Q: What does ML-DFT (r2SCAN) give for AuGa2(PO4)3 [R-3c]?
A: The Fröhlich α (holes) is 6.7.

Q: What does ML-DFT (r2SCAN) give for monoclinic lithium iridium oxide (Li₂₃Ir₈O₃₂) [Cm]?
A: The lowest energy among non-FM spin configurations, referenced to FM is -6 meV per magnetic atom.

Task: estimate the ML-DFT (r2SCAN) result for hexagonal Sr-Tl-Ag compound SrTlAg₄ [P6/mmm].
Answer: elastic modulus c13 37 GPa

Task: estimate the ML-r2SCAN+rVV10 result for hexagonal lanthanum silver tin telluride (La₃AgSnTe₇) [P6₃].
Answer: estimated ∂E_g/∂(ln V) 1.60 eV